HfH₂ contact to c-BN(110) / ML-r²SCAN with HSE06 band edges (remark: this method failed a lab check) / n-type barrier height 3.3 eV
crystalline HfTaC₂ on top of HfO₂, with 2 interfacial O atoms per nm² / ML-DFT (r2SCAN) (remark: a learned potential made the glass; this method failed a lab check) / WF_eff 4.9 eV
Ta₂O₅–HfO₂–B₂O₃ glass (47.2 mol% Ta₂O₅, 37.4 mol% HfO₂, 15.4 mol% B₂O₃) / ML-r²SCAN+rVV10 (remark: a learned potential made the glass) / density 7.1 g/cc
Ag(100)/single-layer MoTe₂ junction / ML-r²SCAN+rVV10 with HSE06 band edges (remark: this method failed a lab check) / n-type barrier height 0.5 eV
amorphous Sr43Al25Si23Ti9 oxide / ML-DFT (r2SCAN) (remark: a learned potential made the glass) / estimated band gap Eg including band-tail states 3.8 eV
SrCu₂Mg (R3̄m, #166) / ML-DFT (r2SCAN) / plasma energy 5.7 eV
Cs₃Ba₂USe₆ (C2/m, #12), migration of the Cs interstitial, ion charge: 1, path: the easiest / ML-HSE06 on a learned potential's paths / diffusion barrier 0.3 eV
La₄Mg₃Zn₁₀Cu (P4/mmm, #123) / ML-DFT (r2SCAN) / E_f -0.2 eV per atom
SrVO₃F (R3, #146), F vacancy defect (Va_F), in the growth that favours it most / ML-r²SCAN with HSE06 band edges (remark: further charges may be stable) / formation energy ΔEf with the Fermi level at the center of the bandgap -0.8 eV
SrAgAu₂ (Cmcm, #63) / ML-DFT (r2SCAN) / plasma energy 4.6 eV
P-6m2 InSe(0001) on P-3m1 CaMg2As2(0001) / ML-r²SCAN+rVV10 with HSE06 band edges / ΔEv (InSe relative to CaMg₂As₂) -1.4 eV
interface of InAs₀.₈₁₂₅Sb₀.₁₈₇₅ with Zn₀.₈₁₂₅Cd₀.₁₈₇₅Te grown on GaSb(001) / ML-HSE06 + SOC (remark: this method failed a lab check) / ΔEv (InAs₀.₈₁₂₅Sb₀.₁₈₇₅ relative to Zn₀.₈₁₂₅Cd₀.₁₈₇₅Te) 0.3 eV